Approximate values from a learned model for real and hypothetical materials (not simulated directly):

CaPd<sub>5</sub>Ge<sub>3</sub> (space group #164) by ML-hybrid DFT (HSE06) -> estimated energy gap 0.00 eV
monoclinic Hf<sub>2</sub>Te (100) on a hexagonal Mg<sub>3</sub>BN<sub>3</sub> (10-12) substrate by ML-r2SCAN+rVV10 with HSE06 band edges (remark: this method failed a lab check) -> electron injection barrier 0.32 eV
Ba7RaFe4S4O24 (space group P21/c) by ML-GW (G0W0@r2SCAN) -> estimated energy gap 3.31 eV
Ba<sub>2</sub>Sb<sub>2</sub>Te (001) surface (space group #139) by ML-r2SCAN+rVV10 -> WF 3.93 eV
MnLaVF<sub>6</sub> (30-1) surface (space group #5), from the bulk band edges by ML-r2SCAN+U -> ionisation energy 4.39 eV
amorphous GeTeS (atomic ratio Ge:Te:S = 35:16:49) by ML-hybrid DFT (HSE06) (remark: a learned potential made the glass) -> estimated band gap excluding tail states 2.09 eV
Y<sub>3</sub>BiSe<sub>6</sub> (space group #148) by ML-r2SCAN+rVV10 (remark: without LO-TO splitting) -> highest phonon wavenumber at q = 0 (without LO–TO splitting) 228 1/cm
SrZnS<sub>2</sub> (space group #36) by ML-DFT (r2SCAN) -> ion-clamped dielectric constant (r²SCAN) 5.05
Fe4ZnSi3 (space group Im-3m) by ML-DFT (r2SCAN) -> B<sub>0</sub> 254 GPa
SrIrSn (space group P-62m), (10-12) surface by an ML model of the study of adsorption in HSE06+D4 (starting from r2SCAN's structures) -> ΔE<sub>ads</sub>(CO) at the HSE06-D4 level -2.55 eV
Nb<sub>4</sub>Al<sub>2</sub>Zn<sub>3</sub>Ga<sub>6</sub>Ni<sub>9</sub> (space group #1) by ML-DFT (r2SCAN) -> E<sub>form</sub> -0.38 eV per atom
single-layer GeS/HfSiS interface by ML-r2SCAN+rVV10 with HSE06 band edges (remark: this method failed a lab check) -> electron injection barrier 1.54 eV
Y3Hf3TaB8 (space group I-4) by ML-hybrid DFT (HSE06) -> estimated energy gap 0.00 eV
GaZn7 (space group P-43m), (311) surface by ML-DFT (r2SCAN) -> E<sub>surf</sub> 0.66 J m⁻²
PbSnSe2 (space group P4/mmm), (111) surface by ML-r2SCAN+rVV10 -> ionisation energy 4.23 eV
YSiGe<sub>2</sub> (space group #63), neutral Si monovacancy, in the silicon-rich limit by ML-DFT (r2SCAN) -> formation enthalpy 0.40 eV
DyCo6NiSn4Rh2 (space group I-4m2) by ML-DFT (PBEsol) -> shear modulus G 55 GPa
CuWF<sub>8</sub> (space group #194) by ML-hybrid DFT (HSE06) -> optical permittivity ε<sub>opt</sub> 2.24
AgMnSe<sub>2</sub> (space group #12) by ML-DFT (r2SCAN) -> plasma energy 1.95 eV
film of Sb (0001) on Hf-terminated orthorhombic perovskite-type SrHfO<sub>3</sub> (101) by ML-r2SCAN+rVV10 with HSE06 band edges -> electron injection barrier 3.44 eV
Ba3In3GaH2N6 (space group I-4) by ML-DFT (r2SCAN) -> optical permittivity ε<sub>opt</sub> 6.52
Im-3m Ta(100) on P42/mnm SnO2(100) by ML-r2SCAN+rVV10 (remark: this method failed a lab check) -> interface separation energy 4.45 J m⁻²
amorphous Ge–Hf–W–O (13.5 at.% Ge, 9.2 at.% Hf, 8 at.% W and 69.3 at.% O) by ML-DFT (r2SCAN) (remark: a learned potential made the glass) -> DC dielectric constant 9.1
Ca<sub>16</sub>TiTe<sub>3</sub>O<sub>20</sub> (10-1) surface (space group #11), from the bulk band edges by ML-hybrid DFT (HSE06) -> ionisation energy 3.46 eV
film of Cu (111) on FeB-type ZrSi (111) by ML-r2SCAN+rVV10 (remark: this method failed a lab check) -> work of interfacial separation per unit area 2.97 J m⁻²
Fe8AuB8 (space group Pmmn), B and Au on each other's sites, charge: 0 by ML-DFT (r2SCAN) -> formation energy of a pair of neighbouring anti-site defects 2.86 eV
Ba<sub>2</sub>ZrCdTe<sub>4</sub>Se (space group #11) by ML-r2SCAN+rVV10 -> estimated energy gap 0.24 eV
tetragonal Nb<sub>5</sub>Si<sub>3</sub> (110) on a monoclinic AlWO<sub>4</sub> (20-1) substrate by ML-r2SCAN+rVV10 with HSE06 band edges (remark: this method failed a lab check) -> electron injection barrier 0.31 eV
cubic YMg (100)/orthorhombic AlGaN<sub>2</sub> (100) [wurtzite (11-20)] junction by ML-r2SCAN+rVV10 (remark: this method failed a lab check) -> interface separation energy 2.85 J m⁻²
In<sub>0.5625</sub>Al<sub>0.1875</sub>Ga<sub>0.25</sub>As<sub>0.625</sub>P<sub>0.375</sub>–In<sub>x</sub>Al<sub>1−x</sub>As (x = 0.4375) heterointerface (substrate: AlSb(001)) by ML-HSE06 + spin-orbit coupling (remark: this method failed a lab check) -> valence band discontinuity ΔE<sub>v</sub> (positive if higher in In<sub>0.5625</sub>Al<sub>0.1875</sub>Ga<sub>0.25</sub>As<sub>0.625</sub>P<sub>0.375</sub>) 0.09 eV
amorphous HfTeS (atomic ratio Hf:Te:S = 25:58:17) by ML-DFT (r2SCAN) (remark: a learned potential made the glass) -> DC dielectric constant 22.2
Sr<sub>3</sub>PN (space group #194) by ML-DFT (r2SCAN) -> shear modulus G 26.0 GPa